Estimated by a model fitted to DFT

{"formula": "P6/mmm YCo5(11-21) on I4/mcm CuAl2(211)", "xc": "ML-r2SCAN+rVV10", "work of separation [J/m²]": 3.7}
{"formula": "P41212 Ti5Si4(100) on I41/amd Sn(110)", "xc": "ML-r2SCAN+rVV10", "work of separation [J/m²]": 2.29}
{"formula": "film of RuSi(100) [P213] on ThO2(111) [Fm-3m]", "xc": "ML-r2SCAN+rVV10", "work of separation [J/m²]": 1.4}
{"formula": "Pm-3m SrMg(110) on Fd-3m Ge(100)", "xc": "ML-r2SCAN+rVV10", "remark": "this method failed a lab check: work of separation", "work of separation [J/m²]": 2.12}
{"formula": "F-43m InP(110) on Pm-3m BaZrO3(100)", "xc": "ML-r2SCAN+rVV10", "work of separation [J/m²]": 0.7}
{"formula": "film of Ti3AlN(110) [Pm-3m] on BaZnO2(01-12) [P3121]", "xc": "ML-r2SCAN+rVV10", "remark": "this method failed a lab check: work of separation", "work of separation [J/m²]": 2.82}
{"formula": "film of Ga2AsP(100) [P-4m2] [zincblende (110)] on GdTaO4(001) [P2/c]", "xc": "ML-r2SCAN+rVV10", "work of separation [J/m²]": 0.66}
{"formula": "film of Cu3Al(001) [Pmmn] on ZrTe(11-20) [P-6m2]", "xc": "ML-r2SCAN+rVV10", "work of separation [J/m²]": 1.8}
{"formula": "film of LaCd(110) [Pm-3m] on Cu(100) [Fm-3m]", "xc": "ML-r2SCAN+rVV10", "work of separation [J/m²]": 2.43}
{"formula": "film of TiB2(0001) [P6/mmm] on Co2Si(100) [Pnma]", "xc": "ML-r2SCAN+rVV10", "work of separation [J/m²]": 5.68}
{"formula": "film of Te(10-10) [P3121] on Zn2SnO4(100) [Imma] [spinel (110)]", "xc": "ML-r2SCAN+rVV10", "work of separation [J/m²]": 0.73}
{"formula": "film of Ti2GaC(0001) [P63/mmc] on Ge(110) [Fd-3m]", "xc": "ML-r2SCAN+rVV10", "remark": "this method failed a lab check: work of separation", "work of separation [J/m²]": 3.65}